Estimates, from a fitted model

In BSbO4, ML-estimated dielectric constant is 6.0.
Does anyone have the ML-estimated static dielectric constant of CuAg₃PHClO₅ handy?
It's 10.9.